ML-r2SCAN+rVV10 predicts that glassy SnTaSeS (atomic ratio Sn:Ta:Se:S = 23:2:15:60) (remark: a learned potential made the glass) has a density of 3.66 g/cm³. ML-r²SCAN predicts that the (111) face of Cs6K2Mg4Ge3Ir (No. 215) has a surface energy of 0.17 J/m². ML-r2SCAN+rVV10 gives Ba3B2S6 (No. 15) (at 300 K) an isotopically pure lattice thermal conductivity of 1.49 W/(m K). ML-r2SCAN+D4 predicts that Cr2Ta3ZrTe12 (No. 12) has a bulk modulus of 29.1 GPa.